* bilayer of ScAgP2S6: ML-r²SCAN+rVV10 (remark: this method failed a lab check) work of separation 0.242 J/m²